## Mn9O10 in P-1, (001) surface plane, from the bulk band edges
ML-r²SCAN+U results
ionization energy: 4.4 eV